Machine-learning estimates, not calculations

According to ML-estimated HSE06, P on Ga's site next to a vacancy of As in zinc-blende GaAs (F-43m) has a pair binding energy (energy released on pairing) for (P_Ga–v_As)⁺² formed from P_Ga⁺¹ + v_As⁺¹ of 0.81 eV.

According to ML-HSE06, the iron-bismuth pair (Fe_i–Bi_Si) in Si has a pair binding energy (energy released on pairing) for (Bi_Si–Fe_i)⁺¹ formed from Bi_Si⁺¹ + Fe_i⁰ of 0.03 eV.

According to ML-estimated HSE06, O on C's site next to Sb on C's site in C (Fd-3m) has a pair binding energy (energy released on pairing) for E_F = E_v + E_g/2 of 3.14 eV.

According to ML-estimated HSE06, Be on Al's site next to N on O's site in alpha-Al2O3 (R-3c) has a pair binding energy (energy released on pairing) for (Be_Al–N_O)⁻² formed from Be_Al⁻¹ + N_O⁻¹ of -0.74 eV.

According to ML-HSE06, the nitrogen-bismuth pair (N_Si–Bi_Si) in 4H-CSi has a pair binding energy (energy released on pairing) for (Bi_Si–N_Si)⁰ formed from Bi_Si⁺¹ + N_Si⁻¹ of 1.43 eV.

At the ML-predicted HSE06 level, Sc on Hf's site next to Si on Hf's site in HfO2 (Pca21) shows a pair binding energy (energy released on pairing) for (Sc_Hf–Si_Hf)⁺¹ formed from Sc_Hf⁰ + Si_Hf⁺¹ of 0.37 eV.

According to surrogate HSE06, the beryllium-sulfur pair (Be_i–S_N) in AlN has a pair binding energy (energy released on pairing) for neutral defects of 0.44 eV.

According to surrogate HSE06, the lithium-indium pair (Li_i–In_Sn) in cassiterite (O2Sn) has a pair binding energy (energy released on pairing) for (In_Sn–Li_i)⁰ formed from In_Sn⁻¹ + Li_i⁺¹ of 0.58 eV.

At the ML-HSE06 level, the silicon-sodium pair (Si_N–Na_Ga) in GaN shows a pair binding energy (energy released on pairing) for (Na_Ga–Si_N)⁺³ formed from Na_Ga⁰ + Si_N⁺³ of 5.47 eV.

At the surrogate HSE06 level, the sodium-lutetium pair (Na_i–Lu_Be) in wurtzite BeO (P6_3mc) shows a pair binding energy (energy released on pairing) for E_F = E_v + E_g/2 of -0.57 eV.

At the ML-predicted HSE06 level, the manganese-calcium pair (Mn_Ga–Ca_Ga) in β-Ga2O3 (C2/m) shows a pair binding energy (energy released on pairing) for E_F = E_v + E_g/2 of 0.23 eV.

At the surrogate HSE06 level, the oxygen-strontium pair (O_i–Sr_Si) in alpha-quartz O2Si (P3_221) shows a pair binding energy (energy released on pairing) for neutral defects of 2.63 eV.

According to ML-HSE06, B on Hf's site next to interstitial N in HfZrO4 (Pc) (an ordered alloy) has a pair binding energy (energy released on pairing) for (B_Hf–N_i)⁺² formed from B_Hf⁰ + N_i⁺² of 3.12 eV.

According to ML-HSE06, the oxygen-manganese pair (O_S–Mn_Mo) in 2H-MoS2 (P6_3/mmc) has a pair binding energy (energy released on pairing) for (Mn_Mo–O_S)⁻¹ formed from Mn_Mo⁻¹ + O_S⁰ of 0.11 eV.

According to estimated HSE06, the hafnium-hafnium pair (Hf_La–Hf_La) in hexagonal La2O3 has a pair binding energy (energy released on pairing) for (Hf_La–Hf_La)⁻¹ formed from Hf_La⁻¹ + Hf_La⁰ of 0.45 eV.

According to ML-HSE06, Y on Zn's site next to interstitial H in zinc-blende ZnS (F-43m) has a pair binding energy (energy released on pairing) for neutral defects of 2.69 eV.